Al3SnY2 (No. 44) was studied in ML-r2SCAN meta-GGA, where its ε_2^inter(0.75 eV) equals 20.5.
Within ML-r2SCAN meta-GGA, Sr5RhCa6 (No. 65) is found to have an ε_2^inter(0.75 eV) of 36.3.
Within ML-r2SCAN meta-GGA, Mo2MgSi2 (No. 127) is found to have an ε_2^inter(0.75 eV) of 20.8.
Ti4C2SbTe (No. 187) was studied in ML-r2SCAN meta-GGA, where its ε_2^inter(0.75 eV) equals 44.7.
Rh3MgSi2 (No. 65) was studied in ML-r2SCAN meta-GGA, where its ε_2^inter(0.75 eV) equals 26.5.
Within ML-r2SCAN+rVV10, RhSr3 (No. 63) is found to have an ε_2^inter(0.75 eV) of 30.5.
Au3Ir2Ti3 (No. 189) was studied in ML-r2SCAN meta-GGA, where its ε_2^inter(0.75 eV) equals 50.5.
Within ML-r2SCAN meta-GGA, InTa2B6 (No. 191) is found to have an ε_2^inter(0.75 eV) of 37.0.
Within ML-r2SCAN meta-GGA, YbAg5 (Pc) is found to have an ε_2^inter(0.75 eV) of 66.
Sn9W2La (No. 123) was studied in ML-r2SCAN meta-GGA, where its ε_2^inter(0.75 eV) equals 45.5.
Al2Cs6P (No. 189) was studied in ML-r2SCAN meta-GGA, where its ε_2^inter(0.75 eV) equals 8.7.
Ir3W2B5 (No. 44) was studied in ML-r2SCAN meta-GGA, where its ε_2^inter(0.75 eV) equals 37.9.
Within ML-r2SCAN meta-GGA, Pd4MgZrHfP4 (No. 6) is found to have an ε_2^inter(0.75 eV) of 21.1.
Within ML-r2SCAN meta-GGA, Rh5Ga3P4 (No. 129) is found to have an ε_2^inter(0.75 eV) of 39.6.
Au3Ag4Mg2 (No. 12) was studied in ML-r2SCAN meta-GGA, where its ε_2^inter(0.75 eV) equals 50.8.
Within ML-r2SCAN meta-GGA, InAl3 (No. 139) is found to have an ε_2^inter(0.75 eV) of 77.
Within ML-r2SCAN+rVV10, YSr2SiAs4 (No. 10) is found to have an ε_2^inter(0.75 eV) of 12.2.
Within ML-r2SCAN meta-GGA, AuLaSi (No. 15) is found to have an ε_2^inter(0.75 eV) of 32.1.
Sn2Ir9Nb (No. 84) was studied in ML-r2SCAN meta-GGA, where its ε_2^inter(0.75 eV) equals 41.6.
Within ML-r2SCAN meta-GGA, RuZrIr2 (No. 225) is found to have an ε_2^inter(0.75 eV) of 66.
Zn4Au3MgSr2 (No. 115) was studied in ML-r2SCAN meta-GGA, where its ε_2^inter(0.75 eV) equals 49.7.
Within ML-r2SCAN meta-GGA, Sc4Cr2ZnAl (R-3m) is found to have an ε_2^inter(0.75 eV) of 20.5.
Within ML-r2SCAN meta-GGA, ZrZnBa2 (I-4m2) is found to have an ε_2^inter(0.75 eV) of 37.7.
Ru2AuIr2Si3 (No. 38) was studied in ML-r2SCAN meta-GGA, where its ε_2^inter(0.75 eV) equals 30.1.
Al4CoNa (No. 51) was studied in ML-r2SCAN meta-GGA, where its ε_2^inter(0.75 eV) equals 22.9.
Within ML-r2SCAN meta-GGA, Zn2Ti4Y9 (No. 38) is found to have an ε_2^inter(0.75 eV) of 46.0.
Ni2IrCu (Pmma) was studied in ML-r2SCAN meta-GGA, where its ε_2^inter(0.75 eV) equals 87.
Au2Mo5Ba4 (No. 119) was studied in ML-r2SCAN meta-GGA, where its ε_2^inter(0.75 eV) equals 30.2.
PtPd14Fe3InMg3 (No. 63) was studied in ML-r2SCAN meta-GGA, where its ε_2^inter(0.75 eV) equals 56.
W3SrGe (No. 63) was studied in ML-r2SCAN meta-GGA, where its ε_2^inter(0.75 eV) equals 26.9.
Within ML-r2SCAN meta-GGA, Ho2Ga3GeRu4 (P2/m) is found to have an ε_2^inter(0.75 eV) of 45.3.
SrRu4Sb12 (Im-3) was studied in ML-r2SCAN meta-GGA, where its ε_2^inter(0.75 eV) equals 12.1.